ML-r2SCAN with HSE06 band edges gives Mg on Au's site in Ba3LaIn3AuSe6S2 in P-1 (in the growth that favours it most) (remark: further charges may be stable) a formation energy with Fermi level at valence band top (charge +1) of 0.04 eV. ML-r²SCAN predicts that monoclinic BaSr<sub>2</sub>NiPt in #11 has a longitudinal sound speed of 2.63 km/s. ML-r²SCAN predicts that hexagonal TaVN<sub>2</sub> in #187 has a permittivity at 633 nm (ε2) of 19.9. ML-r²SCAN gives tetragonal NiThCr in #142 a states at Fermi level of 0.71 per eV per atom. ML-r2SCAN shifted to the HSE06 gap with spin–orbit coupling predicts that orthorhombic Rb<sub>3</sub>VS<sub>4</sub> in #62 has a refractive index at 589 nm (along c) of 2.30. ML-r²SCAN gives tetragonal SrPdSn<sub>2</sub>Ge in #107 a volume of 24.2 Å³/atom. ML-r2SCAN+rVV10 predicts that orthorhombic CaAl<sub>5</sub>CuSb<sub>2</sub>Se<sub>12</sub> in #42 (300 K) has a median speed (heat carriers) of 1.64 km/s. ML-r2SCAN shifted to the HSE06 gap with spin–orbit coupling gives rhombohedral Rb<sub>4</sub>Pb<sub>2</sub>Se<sub>3</sub>SO<sub>12</sub> in #166 a Abbe number of 27.8. ML-r²SCAN predicts that YTiIrAu in F-43m has a density of 11.7 g/cm³. ML-r²SCAN predicts that orthorhombic Mg<sub>2</sub>ScTaN<sub>4</sub> in #31 has a r2SCAN gap without the coupling of 3.46 eV. ML-PBE0 predicts that rhombohedral GaLa<sub>3</sub>O<sub>6</sub> in #167 has a predicted least direct gap of 5.93 eV. ML-r2SCAN+rVV10 predicts that orthorhombic Ga<sub>2</sub>S<sub>3</sub> in #64 has a minimum lattice thermal conductivity of 0.630 W/(m K).